Compound  Symmetry  System  Theory  Remark  Result
orthorhombic Si$_2$Se  Cmcm, #63  Li interstitial  an ML model of the study of a defect (r²SCAN+rVV10, against HSE06's band edges)  further charges may be stable  defect's formation energy in mid-gap, under the growth that favours it 0.66 eV
orthorhombic SnCu$_2$GeS$_4$  Pna2$_1$, #33  Mg at the Cu position, under the most favorable growth conditions for the defect  ML-r²SCAN with HSE06 band edges  further charges may be stable  formation energy with Fermi level in mid gap 0.79 eV
Ca3WO6  R-3  Ca on W's site, in the growth that favours it most  ML-r²SCAN with HSE06 band edges  further charges may be stable  formation energy with Fermi level in mid gap 5.03 eV
orthorhombic Ga$_2$ScN$_3$  Imm2, #44  native N interstitial, under the most favorable growth conditions for the defect  ML-r²SCAN with HSE06 band edges  further charges may be stable  formation energy with Fermi level in mid gap 3.85 eV
tetragonal AgZn$_2$GaSe$_4$  I-42m, #121  Si at the Ga position, under the most favorable growth conditions for the defect  ML-r²SCAN with HSE06 band edges  further charges may be stable  formation energy with Fermi level in mid gap 0.37 eV
Ga3AlAs4  P-43m  Si on Al's site, in the growth that favours it most  ML-r²SCAN with HSE06 band edges  further charges may be stable  formation energy with Fermi level in mid gap 0.34 eV
rhombohedral Li$_4$TaNb$_3$O$_{12}$  R3, #146  W at the Nb position  an ML model of the study of a defect (r²SCAN, against HSE06's band edges)  further charges may be stable  defect's formation energy in mid-gap, under the growth that favours it -1.64 eV
monoclinic Sr$_2$PtHfO$_6$  P2$_1$/c, #14  La at the Sr position  an ML model of the study of a defect (r²SCAN, against HSE06's band edges, with one trapped carrier's self-interaction removed)  further charges may be stable  defect's formation energy in mid-gap, under the growth that favours it 0.43 eV